Surrogate-model predictions

Calculations on indium replacing a hafnium atom next to an Y_Hf substitution in monoclinic HfO2 with estimated HSE06 yield a pair binding energy (In_Hf(-1) + Y_Hf(-1) → In_Hf–Y_Hf(-2)) of -0.15 eV.